Predictions of a model fitted to DFT for possibly hypothetical materials

Q: What does ML-DFT-r2SCAN give for a neutral Pd monovacancy (VPd) in NdPd6Au5 (Immm) (in the palladium-rich limit)?
A: The defect formation energy is 0.82 eV.